# ML estimates for known or invented materials (not simulated directly)

Compound	Functional	Remark	Predicted Tauc gap [eV]
amorphous titanium barium oxynitride (Ba/(Ti+Ba) = 0.26, N/(N+O) = 0.52)	ML-r2SCAN with HSE06's shift	a learned potential made the glass; this method failed a lab check	3.02
a-Sb0.29Se0.49S0.22	ML-r2SCAN with HSE06's shift	a learned potential made the glass; this method failed a lab check	1.38
a-In0.06Te0.69Se0.25	ML-r2SCAN with HSE06's shift	a learned potential made the glass; this method failed a lab check	0.60
amorphous La48Ta22Hf16Bi14 oxide	ML-r2SCAN with HSE06's shift	a learned potential made the glass; this method failed a lab check	4.29
amorphous La45Ta32Si23 oxide	ML-r2SCAN with HSE06's shift	a learned potential made the glass; this method failed a lab check	5.27
a-Si0.51B0.35Y0.14O1.75	ML-r2SCAN with HSE06's shift	a learned potential made the glass; this method failed a lab check	6.83
a-In0.13Ge0.48Te0.39	ML-r2SCAN with HSE06's shift	a learned potential made the glass; this method failed a lab check	0.30
amorphous In15Te38Se47	ML-r2SCAN with HSE06's shift	a learned potential made the glass; this method failed a lab check	0.80
amorphous Ge78Hf22 oxynitride with 53% N	ML-r2SCAN with HSE06's shift	a learned potential made the glass; this method failed a lab check	3.33
a-Al0.45Si0.44Ba0.11O1.66	ML-r2SCAN with HSE06's shift	a learned potential made the glass; this method failed a lab check	6.35
amorphous Ga20Ge17S63	ML-r2SCAN with HSE06's shift	a learned potential made the glass; this method failed a lab check	2.41
a-As0.55Sb0.22Te0.23	ML-r2SCAN with HSE06's shift	a learned potential made the glass; this method failed a lab check	0.48
a-Sn0.67Ga0.25Bi0.08O1.83	ML-r2SCAN with HSE06's shift	a learned potential made the glass; this method failed a lab check	2.53
a-Zn0.5Mg0.09S0.41	ML-r2SCAN with HSE06's shift	a learned potential made the glass; this method failed a lab check	2.67
a-Ga0.71Ta0.29O1.79	ML-r2SCAN with HSE06's shift	a learned potential made the glass; this method failed a lab check	4.60
a-Si0.75Hf0.17B0.08O1.96	ML-r2SCAN with HSE06's shift	a learned potential made the glass; this method failed a lab check	6.51
a-Ta0.48Al0.26Ti0.26O2.11	ML-r2SCAN with HSE06's shift	a learned potential made the glass; this method failed a lab check	4.39
a-Si0.68Y0.22Bi0.1O1.84	ML-r2SCAN with HSE06's shift	a learned potential made the glass; this method failed a lab check	5.23
amorphous La57Mg18Al16Sr9 oxide	ML-r2SCAN with HSE06's shift	a learned potential made the glass; this method failed a lab check	5.07
a-B0.71Y0.29O1.5	ML-r2SCAN with HSE06's shift	a learned potential made the glass; this method failed a lab check	6.72
a-Ti0.6La0.24Si0.12Nb0.04O1.9	ML-r2SCAN with HSE06's shift	a learned potential made the glass; this method failed a lab check	4.28
amorphous silicon lead oxynitride (Pb/(Si+Pb) = 0.06, N/(N+O) = 0.16)	ML-r2SCAN with HSE06's shift	a learned potential made the glass; this method failed a lab check	5.14
a-Al0.53Ti0.32Sr0.15O1.58	ML-r2SCAN with HSE06's shift	a learned potential made the glass; this method failed a lab check	4.53
amorphous Si94Ca6 oxynitride with 30% N	ML-r2SCAN with HSE06's shift	a learned potential made the glass; this method failed a lab check	5.49
amorphous Ta79Lu21 oxide	ML-r2SCAN with HSE06's shift	a learned potential made the glass; this method failed a lab check	4.74
a-Te0.7Zn0.26Ti0.04O1.74	ML-r2SCAN with HSE06's shift	a learned potential made the glass; this method failed a lab check	3.70
a-Ge0.17Te0.42Se0.41	ML-r2SCAN with HSE06's shift	a learned potential made the glass; this method failed a lab check	0.96
amorphous Hf68Zr19Ta13 oxide	ML-r2SCAN with HSE06's shift	a learned potential made the glass; this method failed a lab check	5.03
amorphous Cr61W39 oxide	ML-r2SCAN with HSE06's shift	a learned potential made the glass; this method failed a lab check	3.80
a-Zr0.94Pb0.06O1.94	ML-r2SCAN with HSE06's shift	a learned potential made the glass; this method failed a lab check	4.71
amorphous silicon aluminum lanthanum oxynitride (Al/(Si+Al+La) = 0.17, La/(Si+Al+La) = 0.1, N/(N+O) = 0.75)	ML-r2SCAN with HSE06's shift	a learned potential made the glass; this method failed a lab check	4.60
a-Al0.66Ti0.18W0.16O1.83	ML-r2SCAN with HSE06's shift	a learned potential made the glass; this method failed a lab check	4.21